Calculated results with some random noise added

approximate HSE06 gives a vacancy of Be next to a vacancy of O in wurtzite BeO [P63mc] a binding energy (positive if they attract) (v_Be(-1) + v_O(+2) → v_Be–v_O(+1)) of 2.72 eV. approximate HSE06 gives substitutional La on the Al site in the first coordination shell of C on the O sublattice in alpha-Al2O3 [R-3c] (remark: C_O–La_Al(-2) has rearranged away from the named sites) a binding energy with the Fermi level at the conduction band's bottom of 0.15 eV. approximate HSE06 predicts that B on the Si site paired with P on the Si site in HfSiO4 [I41/amd] has a 0/-2 level below the conduction band minimum of 1.41 eV. approximate HSE06 gives a nearest-neighbor pair of a chlorine atom occupying a sulfur site and a C_S substitution in bulk 2H-MoS2 a transition level above valence band (+1/0) of -0.11 eV. approximate HSE06 predicts that the Ga_Si-P_Si pair in Si-I has a binding energy, neutral complex from neutral partners of 2.09 eV. approximate HSE06 gives In substituting for Ga immediately neighbouring the Ti_Ga substitutional defect in β-Ga2O3 a binding energy with pair and constituents neutral of -0.22 eV. approximate r2SCAN gives the +3 state of In(i) in ZnSe (zinc-blende) a hopping barrier for long-range diffusion (in all three dimensions) of 1.54 eV. approximate HSE06 predicts that the nearest-neighbour configuration of a single F interstitial and Li at a site normally held by Zn in InGaZnO4 [P2/m] (an ordered alloy) (remark: Li_Zn–F_i can rearrange into a lower defect; F_i can rearrange into a lower defect) has a binding energy for E_F pinned at the conduction band's bottom of -0.45 eV. approximate HSE06 gives the nearest-neighbour pair of a single Mg atom replacing Si and Si occupying one N site in β-Si3N4 a binding energy (attraction positive) for Mg_Si(0) + Si_N(+2) + h⁺ → Mg_Si–Si_N(+3) of 9.09 eV. approximate HSE06 predicts that Sr on Hf's site next to interstitial F in monoclinic HfO2 (remark: Sr_Hf–F_i(-1) can rearrange into a lower defect; the host may rearrange around Sr_Hf–F_i(-1); Sr_Hf–F_i can rearrange into a lower defect) has a transition level above valence band (-1/-3) of 2.01 eV. approximate HSE06 gives a zinc atom occupying an aluminum site beside a Zn_Al substitution in wurtzite AlN a binding energy (positive if they attract) (between neutral defects) of -0.07 eV. approximate HSE06 gives N atom at an interstitial site in the +1 charge state in 3C-SiC (unpaired electrons: 2) (remark: If the spin changes on the way, to 0 unpaired electrons, the barrier in r2SCAN could be as low as 1.42 eV; If the spin changes on the way, to 0 unpaired electrons, the barrier in HSE06 could be as low as 1.19 eV) a rate-limiting migration barrier (in all three dimensions) of 3.08 eV. approximate HSE06 gives Si interstitial, q = +4 in wurtzite GaN (remark: In r2SCAN another form that isn't compact lies up to 0.1 eV below the one that the barrier counts from) a rate-limiting migration barrier (within the (0 0 1) plane) of 2.03 eV. approximate r2SCAN predicts that diffusing Br interstitials in the -1 charge state in SiO2 [P3221] (α-quartz) (remark: The lowest form's or the saddle's largest moves, in the smaller cell and then in HSE06, add up to over 0.8 Å, so HSE06's value is less sure) has a migration barrier (along [0 0 1]) of 0.2 eV. approximate HSE06 gives aluminum in place of one tin atom next to nitrogen replacing an oxygen atom in cassiterite (SnO2) (remark: N_O(+4) may not be converged; the host may rearrange around N_O(+4)) a charge-conserving binding energy for Al_Sn(0) + N_O(+4) → Al_Sn–N_O(+4) of 3.78 eV. approximate HSE06 predicts that a zirconium vacancy beside a vacant oxygen site in zircon, ZrSiO4 has a binding energy for v_O(+2) + v_Zr(-2) → v_O–v_Zr(0) of 2.62 eV. approximate r2SCAN predicts that Zn on the Ta site paired with a Ta vacancy in TaN (WC-type) has a hopping barrier for long-range diffusion (within the (0 0 1) plane) of 3.08 eV. approximate HSE06 gives interstitial Ca diffusion in YOF [R-3m] (rhombohedral, charge +2) (remark: In r2SCAN the search met a form with two or more host atoms on other elements' sites, 2.2 eV under the path's top) an energy barrier for diffusion (excluding formation) (in all three dimensions) of 3.7 eV. approximate HSE06 gives a single Si atom replacing B in the first coordination shell of a single Be atom replacing B in bulk hexagonal BN a transition level above valence band (+1/0) of 0.09 eV. approximate HSE06 gives a complex of Na replacing a Cu atom and substitutional Na on the Cu sublattice in cuprite Cu2O a binding energy at E_F = the valence band's top of -0.06 eV. approximate HSE06 gives a complex of the V_O defect and a single La atom replacing Zr at nearest-neighbour separation in baddeleyite (ZrO2) a E_B (neutral) of 4.16 eV. approximate HSE06 predicts that an interstitial F atom directly beside a single B atom replacing Ge in zinc-blende SiGe (an ordered alloy) (remark: B_Ge–F_i can rearrange into a lower defect; F_i can rearrange into a lower defect) has a complex binding energy, B_Ge(-1) + F_i(-1) → B_Ge–F_i(-2) of -0.16 eV. approximate HSE06 predicts that F at an interstitial site with a vacancy on the Ge sublattice as its nearest neighbour in germanium has a binding energy for v_Ge(-1) + F_i(-1) → v_Ge–F_i(-2) of 1.24 eV. approximate HSE06 gives a single Ge atom replacing C paired with the N-on-C substitution at nearest-neighbour distance in diamond a binding energy (positive if they attract) (Fermi level at the conduction band's bottom) of 1.26 eV. approximate HSE06 gives the V_As-V_B complex in cubic BAs (remark: v_As–v_B(-1) can rearrange into a lower defect; v_As–v_B can rearrange into a lower defect; v_As(0) can rearrange into a lower defect) a binding energy (positive if they attract) (v_As(0) + v_B(-1) → v_As–v_B(-1)) of 2.42 eV. approximate HSE06 gives a complex of one Al atom in place of a host Mg atom and Sc on the Mg sublattice at nearest-neighbour separation in MgO [Fm-3m] (remark: at or just beyond a band edge in HSE06) a +1/0 ionization level above the VBM of 6.94 eV.